Machine-learning estimates, not calculations

Crystal & Case & Functional & Binding energy of the complex for Be_Al⁺¹ + Be_i⁺² ⇌ (Be_Al-Be_i)⁺³ (energy cost of separating the pair) [eV] \\
\hline
corundum (alumina) & Be-Be pair (Be_Al–Be_i) & estimated HSE06 & 0.05 \\